Approximate values from a learned model for known or invented materials (not calculations):

When Zr3MnNi8 [R3m] is calculated with ML-r2SCAN meta-GGA, the formation enthalpy is -0.4 eV/atom.
When orthorhombic Ba-Ca-Al compound BaCaAl<sub>3</sub> [No. 63] is calculated with ML-DFT (PBEsol), the formation enthalpy is -0.2 eV/atom.
We ran ML-r2SCAN meta-GGA on tetragonal CeNi<sub>3</sub>Ge<sub>2</sub>Sb<sub>3</sub> [No. 123] and found that its formation enthalpy is -0.4 eV/atom.
When CaCuIn2 [P21/m] is calculated with ML-r2SCAN meta-GGA, the formation enthalpy is -0.4 eV/atom.